Machine-learning estimates, not calculations

| Formula | Functional | Remark | Work of interfacial separation [J m-2] |
|---|---|---|---|
| Ba2MgWO6(100) covered by Fe3Al(100) | surrogate r2SCAN+rVV10 | this method failed a lab check: work of separation | 3.2 |
| ZrSi(111) covered by V2AlC(10-10) | surrogate r2SCAN+rVV10 | - | 2 |
| IrAs3(110) covered by RbI(110) | surrogate r2SCAN+rVV10 | - | 0.5 |
| MgB4(101) covered by Nb5B6(010) | surrogate r2SCAN+rVV10 | this method failed a lab check: work of separation | 3.3 |
| CdCN2(01-12) covered by BaTe2(112) | surrogate r2SCAN+rVV10 | - | 0.6 |
| InGaN2(010) [wurtzite (10-10)] covered by orthorhombic BiVO4(010) | surrogate r2SCAN+rVV10 | - | 1.2 |
| CaTiO3(001) covered by YAlO3(001) | surrogate r2SCAN+rVV10 | - | 3.4 |
| C2/m Al2O3(100) on Fd-3m CoCr2O4(110) | surrogate r2SCAN+rVV10 | - | 0.9 |
| V2GaC(0001) covered by LaMg(111) | surrogate r2SCAN+rVV10 | - | 2.8 |
| BeS(110) covered by cubic CuI(110) | surrogate r2SCAN+rVV10 | - | 0.2 |
| P63/mmc Zr2InN(0001) on F-43m GaSb(110) | surrogate r2SCAN+rVV10 | this method failed a lab check: work of separation | 2.6 |
| B6P(10-11) covered by TaN(11-20) [P-62m] | surrogate r2SCAN+rVV10 | this method failed a lab check: work of separation | 2.9 |